# Estimates from a network trained on simulations for possibly hypothetical materials

When CdH5K2Rb in R3, No. 146 is calculated with ML-r²SCAN, the electron mass (in the ab plane) is 0.71 m_e.
We ran ML-r²SCAN on Ca6LaPt5 in Cmmm, No. 65 and found that its reflectance (633 nm) is 64.2 %.
We ran ML-r²SCAN+rVV10 on Fm-3m KCl(110) on P63/mmc LiNbO2(0001) and found that its shortest distance across is 2.31 Å.
We ran ML-r²SCAN shifted to the HSE06 gap on Ag2TlBi3S6 in Cc and found that its refractive index at 589 nm is 4.27.